Properties predicted by machine learning for materials that may not exist (not first-principles results):

formula; space group; system; method; remark; result
Ca2SiH; P42/nmc; (111) surface; ML-r²SCAN; -; workfunction 2.93 eV
Ti3HfBa4O12; #107; -; ML-r²SCAN and HSE06; -; clamped-ion dielectric permittivity ε(∞) 4.79
In5AuFe4; #166; -; ML-r²SCAN; -; predicted energy band gap 0.00 eV
ZnMg3S4; #215; Mg_Zn, at the chemical potential limit most favorable to the defect; ML-r²SCAN+rVV10 with HSE06 band edges; further charges may be stable; defect formation enthalpy with the Fermi energy at midgap -0.04 eV
Sr6Ge3N4 (101); #68; -; ML-r²SCAN; -; specific surface energy 0.69 J/m^2
BePd on InP(110); -; -; ML-r²SCAN; -; interface energy 0.78 J/m^2
RhMnLiO4; #12; -; ML-r²SCAN+U; -; effective hole mass 3.6 mₑ
glassy SiO2–La2O3–P2O5–CaO (81.4 mol% SiO2, 7.3 mol% La2O3, 5.6 mol% P2O5, 5.6 mol% CaO); -; -; ML-r²SCAN; a learned potential made the glass; static dielectric constant 6.24
GaAcN2; #59; Al_N; ML-r²SCAN with HSE06 band edges; further charges may be stable; (−/0) level relative to the valence band maximum 1.22 eV
amorphous Nb62Ga38; -; -; ML-r²SCAN; a learned potential made the glass; mass density (ρ) 7.86 g/cm^3
emplectite BiCuS2(001)/monoclinic Y2MoO6(010) heterojunction; -; -; ML-r²SCAN+rVV10 with HSE06 band edges; -; valence band lineup (BiCuS2 measured from Y2MoO6) 1.87 eV
Ni2Ba2BrF7 (10-1); #11; from the bulk band edges; ML-r²SCAN+U; -; E_vac − E_VBM 6.42 eV